Estimates, from a fitted model

Columns: ML-estimated band gap [eV]; ML-estimated thermal conductivity [W/(m K)]; ML-estimated melting temperature [kelvins]
P6CaSb3O25 4.66, 3.17, 1200
K0.75Cs1.25MgGe3Se8 2.24, 0.57, 900
Ba2Si2RuS6N 1.85, 1.26, 1400
Rb2HgS2 3.05, 0.87, 900
Sm2V2Cd3C3O14 2.67, 2.04, 1500
Cu3NbS3.82Se0.18 2.54, 3.54, 1400
triclinic AlRe3N14I2O14 (space group P-1) 2.64, 1.82, 550
Sn0.13Ca0.87S 3.15, 2.43, 1900
Ag3AsS2.95O0.05 2.04, 0.299, 740
AgGa0.9In0.1Te2 1.26, 1.30, 990
B3C 1.69, 97, 2600
InHS2 2.95, 3.45, 890
Rb2BaSb2Se11 1.67, 0.454, 820
SiC0.96B0.04 2.57, 129, 2600
Ru0.85Rh0.15S1.95 1.20, 12.7, 1700
MgIn2PbS5 1.90, 0.97, 1200
K3SrDy5O10 5.33, 1.88, 2100
Pb3S0.02O3.98 2.23, 1.31, 1000
FeScCuSe3 0.84, 1.84, 1300
NaSmZn0.18P2S5.82 2.56, 0.94, 1100
Sc3P2S2 0.85, 4.85, 1800
Tb3Bi5O12 2.80, 1.50, 1500
Cs3Sb1.5Bi0.5Cl9 2.82, 0.323, 890
orthorhombic Li0.5Zn0.5Ga0.65Ge1.35N3 (space group Cmc2_1) 3.39, 12.3, 1700
LiTbO2 5.60, 3.78, 2100
AgW3S6 1.01, 3.90, 1600
PbP0.9As0.1S3 2.43, 0.70, 1000
Tb3Yb3Zn6Se2S13 2.26, 1.68, 1600
Na2Sn2Cd3S8 2.50, 1.28, 1000
Li0.49CdAsAg0.51S3 2.25, 0.55, 910
Ca2MgTeO6 4.30, 3.62, 2200
InSn2Te2I3 1.36, 0.455, 750